Calculated results with some random noise added

beta-Si3N4 (P63/m), nearest-neighbour configuration of B at a site normally held by Si and C substituting for Si by approximate HSE06 (remark: some electrons of B_Si–C_Si(-4) may be the host's own; B_Si–C_Si(-4) may not be converged) => transition level below conduction band (-3/-4) 0.18 eV
hafnon, HfSiO4, complex of silicon at a hafnium site and a hafnium vacancy by approximate HSE06 (remark: Si_Hf–v_Hf(-4) may not be converged; v_Hf(-4) may not be converged) => equilibrium binding energy at the conduction band's bottom -0.46 eV
h-BN (P63/mmc), vacant N site beside B substituting for N by approximate HSE06 (remark: B_N–v_N(-1) has rearranged away from the named sites) => reaction energy gain for B_N(-1) + v_N(0) → B_N–v_N(-1) 1.71 eV
zinc-blende AlAs, Ge_Al–V_Al pair with charge -2 by approximate HSE06 => migration enthalpy (in all three dimensions) 1.51 eV